Read every value below as a machine-learned estimate of what the stated method would give, not as a calculation or measurement. Some random noise has been added.

The estimated r2SCAN functional places the interface segregation energy (referenced to the dopant inside the semiconductor, negative if the best interface site attracts it) for an interface between Y and Si(111) containing one Sn atom in place of a host Si atom (remark: an idealized interface) at -0.7 eV.
The estimated HSE06 pair dissociation energy (energy needed to split the neutral pair into isolated neutral defects) for the Au interstitial and substitutional Pd on the Hf site on neighbouring sites in polar orthorhombic HfO2 is about 3.0 eV.
In the estimated HSE06 description of the Al interstitial bound to a vacancy decorated with two Zn on adjacent substitutional sites in silicon (remark: all defects neutral), the interstitial trapping energy is 3.9 eV.
The estimated HSE06 functional places the binding energy (separated minus paired, all defects neutral) for the nearest-neighbour configuration of the Mg-on-Sn substitution and P at a site normally held by Sn in litharge-type SnO at 0.6 eV.
The estimated r2SCAN prediction for the relaxed separation work of rutile-type SnO2(101) covered first with 9.6 atoms/nm² of Ti and then with CuAu(101) (remark: not checked against measurements) is about 1.8 J/m².
For an overlayer of Al(001) on C49-type TiSi2(001) with 4.2 atoms of Cl per square nanometre at the buried interface (remark: not checked against measurements), the estimated r2SCAN impurity-modified work of separation is about 0.55 J/m².
For a single Ti interstitial held at a single N3V defect in Si, we find the estimated HSE06 capture energy (drop in energy on adding one neutral interstitial to the neutral cluster) to be 1.78 eV.
